Predictions of a model fitted to DFT for materials that may not exist (not first-principles results).

Fm-3m YSb(100) on P63mc AlN(11-20) / ML-r2SCAN+rVV10 with HSE06 band edges (remark: this method failed a lab check) / φBn: 2.58 eV
Immm V3B4(112) on Ama2 Sr2GeSe4(010), fit 2 / ML-r2SCAN+rVV10 with HSE06 band edges (remark: this method failed a lab check) / φBn: 0.79 eV
tetragonal Sr2Nb5O9 (001) contact on tetragonal CuPN2 (101), lattice match 2 / ML-r2SCAN+rVV10 with HSE06 band edges (remark: this method failed a lab check) / φBn: 1.87 eV
cubic cobalt disilicide (111) contact on cubic calcium fluoride (111) / ML-r2SCAN+rVV10 with HSE06 band edges (remark: this method failed a lab check) / φBn: 3.10 eV
cubic copper (110) contact on monoclinic lanthanum disilicate (011) / ML-r2SCAN+rVV10 with HSE06 band edges (remark: this method failed a lab check) / φBn: 3.46 eV
cubic silver (111) contact on rhombohedral rhodium trifluoride (0001) / ML-r2SCAN+rVV10 with HSE06 band edges (remark: this method failed a lab check) / φBn: 1.55 eV
cubic tantalum (110) contact on cubic indium antimonide (111)A / ML-r2SCAN+rVV10 with HSE06 band edges (remark: this method failed a lab check) / φBn: -0.01 eV
hexagonal AuSn (10-11) contact on orthorhombic antimony selenide (100) / ML-r2SCAN+rVV10 with HSE06 band edges (remark: this method failed a lab check) / φBn: 0.34 eV
tetragonal tungsten disilicide (110) contact on CaB7 (001) [Imma] / ML-r2SCAN+rVV10 with HSE06 band edges (remark: this method failed a lab check) / φBn: 0.72 eV
tetragonal tantalum tetratelluride (100) contact on cubic ScPdSb (110) / ML-r2SCAN+rVV10 with HSE06 band edges (remark: this method failed a lab check) / φBn: 0.49 eV
cubic palladium diantimonide (100) contact on tetragonal AlGaAs2 (112) [zincblende (110)] / ML-r2SCAN+rVV10 with HSE06 band edges (remark: this method failed a lab check) / φBn: 1.14 eV
orthorhombic titanium monosilicide (110) contact on monoclinic CuNbO3 (110) / ML-r2SCAN+rVV10 with HSE06 band edges (remark: this method failed a lab check) / φBn: 0.42 eV
hexagonal palladium monotelluride (10-10) contact on cubic aluminum arsenide (110) / ML-r2SCAN+rVV10 with HSE06 band edges (remark: this method failed a lab check) / φBn: 1.05 eV
tetragonal copper dialuminide (101) contact on tetragonal Si3Ge (210) [diamond structure (310)], lattice match 2 / ML-r2SCAN+rVV10 with HSE06 band edges (remark: this method failed a lab check) / φBn: 0.45 eV
Fm-3m LuS(100) on I4/mmm K2HgO2(001) / ML-r2SCAN+rVV10 with HSE06 band edges (remark: this method failed a lab check) / φBn: 1.11 eV
cubic platinum (100) contact on orthorhombic BaCu2S2 (001) / ML-r2SCAN+rVV10 with HSE06 band edges (remark: this method failed a lab check) / φBn: 1.58 eV
cubic ZrRu (100) contact on cubic sodium bromide (100) / ML-r2SCAN+rVV10 with HSE06 band edges (remark: this method failed a lab check) / φBn: 1.05 eV
titanium disilicide (001) [Fddd] contact on tetragonal hafnium silicate (110) / ML-r2SCAN+rVV10 with HSE06 band edges (remark: this method failed a lab check) / φBn: 2.05 eV
Fm-3m Rh(100) on P3121 B2O3(10-11), fit 2 / ML-r2SCAN+rVV10 with HSE06 band edges (remark: this method failed a lab check) / φBn: 3.50 eV
tetragonal ditantalum silicide (101) contact on tetragonal CuPN2 (110) / ML-r2SCAN+rVV10 with HSE06 band edges (remark: this method failed a lab check) / φBn: 2.03 eV
cubic ZrRh3 (110) contact on tetragonal zinc phosphide (101) / ML-r2SCAN+rVV10 with HSE06 band edges (remark: this method failed a lab check) / φBn: 0.73 eV
tantalum nitride (10-10) [P-62m] contact on orthorhombic CsS (011) / ML-r2SCAN+rVV10 with HSE06 band edges (remark: this method failed a lab check) / φBn: 1.28 eV
hexagonal LaGa2 (0001) contact on hexagonal molybdenum ditelluride (0001) / ML-r2SCAN+rVV10 with HSE06 band edges (remark: this method failed a lab check) / φBn: 0.29 eV
Pbcn Mo2C(010) on R-3m NaHF2(01-12) / ML-r2SCAN+rVV10 with HSE06 band edges (remark: this method failed a lab check) / φBn: 2.28 eV
P4/mmm TiAlN2(110) [rock salt (100)] on Cmc21 Sr2Nb2O7(010) / ML-r2SCAN+rVV10 with HSE06 band edges (remark: this method failed a lab check) / φBn: -0.04 eV
cubic ScPt3 (100) contact on orthorhombic magnesium tetraboride (100) / ML-r2SCAN+rVV10 with HSE06 band edges (remark: this method failed a lab check) / φBn: 1.08 eV
cubic vanadium dihydride (111) contact on orthorhombic AgCu2PS4 (010) / ML-r2SCAN+rVV10 with HSE06 band edges (remark: this method failed a lab check) / φBn: 1.40 eV
cubic holmium arsenide (100) contact on cubic calcium oxide (100) / ML-r2SCAN+rVV10 with HSE06 band edges (remark: this method failed a lab check; 4f levels left out) / φBn: 2.38 eV
I4/mmm WSi2(101) on Fm-3m CaF2(111) / ML-r2SCAN+rVV10 with HSE06 band edges (remark: this method failed a lab check) / φBn: 3.49 eV
cubic Co2FeAl (111) contact on rhombohedral RbTmS2 (10-14), lattice match 2 / ML-r2SCAN+rVV10 with HSE06 band edges (remark: this method failed a lab check; 4f levels left out) / φBn: 0.68 eV
tetragonal tantalum dioxide (100) contact on cubic zinc sulfide (110) / ML-r2SCAN+rVV10 with HSE06 band edges (remark: this method failed a lab check) / φBn: 1.02 eV
Fm-3m Au(110) on Pmn21 Ag3PSe4(010) / ML-r2SCAN+rVV10 with HSE06 band edges (remark: this method failed a lab check) / φBn: 0.59 eV